Surrogate-model predictions

Formula; Case; Method; Result
GaN; V_{Ga}-N_{i} complex; surrogate HSE06; binding energy E_b (positive = bound) for neutral defects 4.8 eV
4H-SiC; O_{C}-Cl_{i} complex; ML-HSE06; binding energy E_b (positive = bound) for O_{C}[0] + Cl_{i}[+1] -> (O_{C}-Cl_{i})[+1] 3 eV